- MoCo2Rh in Pnma: ML-r²SCAN ε″ (interband, 0.75 eV) 64
- RuInSn2 in Cmcm: ML-r²SCAN Fermi-surface rms average of v_F 4.74 ×10⁵ m/s
- AlVO5 in Immm: ML-r²SCAN+U shifted to the HSE06 gap long-wavelength index of refraction 2.04
- Zr3NbFe3IrOs4Pt4 in P2/m: ML-r²SCAN ε″ (interband, 1.25 eV) 36.4